Crystal	Theory	Remark	Density [g/cm³]
Ni-Nb-P-B glass (21 at.% Nb, 15 at.% P and 10 at.% B, balance Ni)	ML-r2SCAN	a learned potential made the glass	7.97
silicon titanium lanthanum aluminum oxide glass (Si0.44Ti0.23La0.22Al0.11O1.835)	ML-r2SCAN+rVV10	a learned potential made the glass	3.76
amorphous Pb60Zr26Si14 oxide	ML-r2SCAN+rVV10	a learned potential made the glass	6.84
B-Bi-O glass (cation ratio B:Bi = 56:44)	ML-r2SCAN+rVV10	a learned potential made the glass	6.07
Te-Ge-As glass (10 at.% Ge and 6 at.% As, balance Te)	ML-r2SCAN+rVV10	a learned potential made the glass	5.54
amorphous Co42Fe16Ta21Ni21	ML-r2SCAN	a learned potential made the glass	11.26
amorphous Zr47P37Al16 oxide	ML-r2SCAN+rVV10	a learned potential made the glass	3.85
Ni-W-Na glass (15 at.% W and 12 at.% Na, balance Ni)	ML-r2SCAN	a learned potential made the glass	9.63
titanium silicon tantalum oxide glass (Ti0.54Si0.29Ta0.17O2.085)	ML-r2SCAN+rVV10	a learned potential made the glass	4.09
silicon tantalum boron oxide glass (Si0.7Ta0.17B0.13O2.02)	ML-r2SCAN+rVV10	a learned potential made the glass	3.13
Nb-Lu-O glass (cation ratio Nb:Lu = 84:16)	ML-r2SCAN+rVV10	a learned potential made the glass	4.87
SiLaNaON glass (26 at.% Si, 9.6 at.% La, 2.7 at.% Na, 50 at.% O and 11.7 at.% N)	ML-r2SCAN+rVV10	a learned potential made the glass	3.73
zinc germanium gallium tin oxide glass (Zn0.55Ge0.25Ga0.11Sn0.09O1.395)	ML-r2SCAN+rVV10	a learned potential made the glass	5.32
amorphous Ga34Ge18P17S31	ML-r2SCAN+rVV10	a learned potential made the glass	4.01
Co-B-Si glass (14 at.% B and 13 at.% Si, balance Co)	ML-r2SCAN	a learned potential made the glass	7.91
tungsten zinc silicon oxide glass (W0.45Zn0.37Si0.18O2.08)	ML-r2SCAN+rVV10	a learned potential made the glass	5.22
amorphous B71Zr15Mo14 oxide	ML-r2SCAN+rVV10	a learned potential made the glass	3.08
amorphous Si69Y31 oxynitride with 58% N	ML-r2SCAN+rVV10	a learned potential made the glass	3.72
amorphous Sn63Zn27Ga10 oxide	ML-r2SCAN+rVV10	a learned potential made the glass	6.30
Te-Ge-Sb glass (13 at.% Ge and 5 at.% Sb, balance Te)	ML-r2SCAN+rVV10	a learned potential made the glass	5.59
indium magnesium gallium tin oxide glass (In0.73Mg0.12Ga0.11Sn0.04O1.46)	ML-r2SCAN+rVV10	a learned potential made the glass	6.40
amorphous Al57Hf29Ti14 oxide	ML-r2SCAN+rVV10	a learned potential made the glass	5.52
amorphous Ge62Hf21Ti17 oxide	ML-r2SCAN+rVV10	a learned potential made the glass	4.94
tantalum silicon oxide glass (Ta0.59Si0.41O2.295)	ML-r2SCAN+rVV10	a learned potential made the glass	5.37
hafnium niobium yttrium silicon oxide glass (Hf0.63Nb0.17Y0.15Si0.05O2.01)	ML-r2SCAN+rVV10	a learned potential made the glass	7.65
Ni-La-Hf glass (25 at.% La and 11 at.% Hf, balance Ni)	ML-r2SCAN	a learned potential made the glass	8.70
tin zinc indium aluminum oxide glass (Sn0.64Zn0.13In0.12Al0.11O1.755)	ML-r2SCAN+rVV10	a learned potential made the glass	6.27
amorphous C oxynitride with 87% N	ML-r2SCAN+rVV10	a learned potential made the glass	3.15
Ge-Se-Te glass (33 at.% Se and 17 at.% Te, balance Ge)	ML-r2SCAN+rVV10	a learned potential made the glass	5.05
S-Sb-Te-As glass (23 at.% Sb, 17 at.% Te and 14 at.% As, balance S)	ML-r2SCAN+rVV10	a learned potential made the glass	4.31
hafnium lanthanum silicon aluminum oxide glass (Hf0.7La0.18Si0.07Al0.05O1.885)	ML-r2SCAN+rVV10	a learned potential made the glass	8.10
indium tin aluminum germanium oxide glass (In0.33Sn0.27Al0.25Ge0.15O1.71)	ML-r2SCAN+rVV10	a learned potential made the glass	5.68